Estimates, from a fitted model

Table. ML-estimated volume per atom V₀ [Å³].
BaAgSeF = 22.2
CH$_{5}$O$_{4}$Br$_{2}$SCl = 14.69
CoS2Cl6 = 25.6
Co$_{2}$AsHS$_{5}$ = 17.98
TaTi2 = 17.63
Cd2As6 (space group P21/c) = 23.8
CsScS$_{2}$O$_{7}$ = 15.98
Tl$_{3}$H$_{2}$NiI$_{3}$O$_{2}$ = 24.6
Sn$_{2}$BPO$_{6}$ = 14.84
DyGa$_{2}$Mg = 20.5
Zn3O2F2 = 11.13
Na2SnBr4 = 30.8
SrSb$_{2}$S$_{6}$ = 24.9
BaSn(CrO$_{3}$)$_{2}$ = 12.88
Rb$_{2}$H$_{4}$WNCl$_{5}$O$_{3}$ = 19.08
Na2Hg7P4Pt6 = 19.54
NaSi$_{4}$Hg$_{5}$ = 21.8
Pr$_{1.94}$Gd$_{0.06}$SO$_{2}$ = 18.62
LiRbNaErF$_{6}$ = 14.15
Na$_{5}$Co$_{0.2}$Ni$_{0.8}$SO$_{2}$ = 18.91
BiCa2O7 = 13.37
EuAgGe = 22.7
YBiSe2O = 23.0
Rb$_{4}$GeTe$_{4}$ = 42.1
CsNa$_{3}$SnO$_{4}$ = 17.17
K3Li3As2 = 26.1
Rb$_{9}$Mg$_{5}$EuFeH$_{23}$ = 16.58
V$_{4}$Ag$_{3}$S$_{8}$ = 17.12
BaIn$_{2}$Ru = 26.0
TmMgIn$_{5}$O$_{10}$ = 12.81
CsF$_{6}$HfZn = 16.33
MgSbO = 18.05